Machine-learning estimates, not calculations

Formula  Symmetry  Case  Method  Result
4H-SiC  -  Ag_C substitutional defect next to Pd occupying one C site  ML-predicted HSE06  binding energy at E_F = mid-gap 1.63 eV
wurtzite BeO  -  complex of germanium replacing a beryllium atom and nitrogen substituting for oxygen  ML-HSE06  charge-neutral pair binding energy 3.85 eV
tungstenite (WS2)  P63/mmc  O on S's site next to Ti on W's site  ML-estimated HSE06  pair binding energy for a Fermi level at the valence band's top 0.41 eV
beta-Ga2O3  C2/m  substitutional Zr on the Ga sublattice next to a Li_i interstitial  ML-estimated HSE06  binding energy (positive if they attract) (between neutral defects) -0.39 eV
α-quartz SiO2  -  extra Na atom between lattice sites as a nearest neighbour of interstitial Cu  ML-estimated HSE06  binding energy (positive if they attract) (Cu_i(-1) + Na_i(-1) → Cu_i–Na_i(-2)) -0.01 eV
α-Al2O3  -  one H atom in an interstitial position and one S atom in place of a host O atom on neighbouring sites  estimated HSE06  binding energy (positive if they attract) (S_O(0) + H_i(+1) → S_O–H_i(+1)) 0.7 eV
zinc-blende InP  F-43m  W on In's site next to interstitial F  ML-estimated HSE06  charge-neutral pair binding energy 1.64 eV
bixbyite In2O3  Ia-3  Ga on In's site next to Se on O's site  estimated HSE06  fixed-charge binding energy (q = +2) 0.79 eV
germanium  -  nearest-neighbor pair of an extra, interstitial O atom and Cl substituting for Ge  estimated HSE06  binding energy (positive if they attract) (between neutral defects) 0.78 eV
orthorhombic Si2N2O  -  substitutional Fe on the Si site as a nearest neighbour of a single O vacancy  ML-estimated HSE06  stabilization energy of the pair in Fe_Si(0) + v_O(0) → Fe_Si–v_O(0) 2.38 eV
zinc-blende GaSb  -  interstitial H adjacent to interstitial vanadium  estimated DFT-HSE06  binding energy of the complex (isolated defects minus complex) for Hᵢ¹⁺ + vanadiumᵢ¹⁺ ⇌ (Hᵢ-vanadiumᵢ)²⁺ 0.16 eV
polar orthorhombic HfO2  -  Te on O's site next to interstitial K  estimated HSE06  neutral binding energy 0.62 eV
hexagonal GaN  -  Be_i-H_i pair  ML-HSE06  reaction energy gain for Be_i(+2) + H_i(-1) → Be_i–H_i(+1) 2.06 eV
HfZrO4  Pc  substitutional P on the O sublattice beside substitutional Cd on the Zr sublattice, an ordered alloy  ML-estimated HSE06  fixed-charge binding energy for Cd_Zr(-1) + P_O(+7) → Cd_Zr–P_O(+6) 2.56 eV
fluorite CaF2  -  Cl on F's site next to Cl on F's site  ML-estimated HSE06  reaction energy gain for Cl_F(0) + Cl_F(+1) → Cl_F–Cl_F(+1) 1.06 eV
CuAu-I ordered InGaAs2  P-4m2  C_As-Fe_In complex, an ordered alloy  surrogate HSE06  pair binding energy at total charge -1 -0.07 eV
2H-WSe2  -  nearest-neighbor pair of N replacing a Se atom and F substituting for Se  ML-HSE06  charge-neutral pair binding energy 1.29 eV
alpha-SnO  P4/nmm  single F interstitial paired with Re occupying one Sn site at nearest-neighbour distance  ML-HSE06  complex binding energy, Re_Sn(+3) + F_i(-1) → Re_Sn–F_i(+2) 0.82 eV
zinc-blende GaAs  -  Li_Ga-Na_Ga complex  surrogate HSE06  binding energy (positive if they attract) (Li_Ga(-1) + Na_Ga(-1) → Li_Ga–Na_Ga(-2)) 0.36 eV
β-Si3N4  -  interstitial Fe atom in the first coordination shell of Sn occupying one Si site  surrogate HSE06  binding energy of the complex formed via Sn_Si(-2) + Fe_i(0) → Sn_Si–Fe_i(-2) 0.67 eV
monoclinic ZrO2  -  interstitial Fe beside La replacing a Zr atom  ML-predicted HSE06  binding energy (positive if they attract) (La_Zr(-1) + Fe_i(0) → La_Zr–Fe_i(-1)) 0.29 eV
SiGe, ordered as zinc blende (the real alloy is random)  -  B on Si's site next to Sc on Ge's site  ML-HSE06  binding energy in the neutral charge state 0.28 eV
cubic diamond (C)  -  Cu_i defect immediately neighbouring P at a site normally held by C  ML-predicted HSE06  charge-conserving binding energy for P_C(0) + Cu_i(-1) → P_C–Cu_i(-1) 1.67 eV
silicon  -  Zn at a site normally held by Si next to Ag substituting for Si  ML-estimated HSE06  pair binding energy (Ag_Si(0) + Zn_Si(-1) → Ag_Si–Zn_Si(-1)) 1.69 eV
crystalline InGaZnO4, with Ga and Zn ordered in rows  -  complex of phosphorus replacing a gallium atom and tantalum in place of one indium atom  ML-predicted HSE06  fixed-charge binding energy (q = +2) 0.23 eV
zinc-blende ZnS  -  Sr on Zn's site next to Ti on Zn's site  ML-HSE06  binding energy of the +2 complex 0.19 eV
tetragonal SrTiO3  I4/mcm  complex of the Ge-on-Ti substitution and an empty O lattice site at nearest-neighbour separation  surrogate HSE06  association energy for Ge_Ti(0) + v_O(+2) → Ge_Ti–v_O(+2) 0.07 eV
rutile SnO2  P42/mnm  B_Sn-N_O complex  ML-estimated HSE06  energy gain upon B_Sn(0) + N_O(+2) → B_Sn–N_O(+2) 3.43 eV
cubic BN  -  As on B's site next to C on N's site  ML-HSE06  energy gain upon As_B(+1) + C_N(-1) → As_B–C_N(0) 1.67 eV
wurtzite AlN  P63mc  1NN complex of a single Ti atom replacing Al with one Fe atom in an interstitial position  surrogate HSE06  binding energy for all-neutral constituents 0.67 eV
hafnon (HfSiO4)  -  Cd_Hf-La_Hf pair  ML-HSE06  equilibrium binding energy at the conduction band's bottom -0.54 eV
fluorite CeO2  -  complex of oxygen in place of one cerium atom and silicon at a cerium site  ML-predicted HSE06  binding energy for O_Ce(+1) + Si_Ce(0) → O_Ce–Si_Ce(+1) 0.75 eV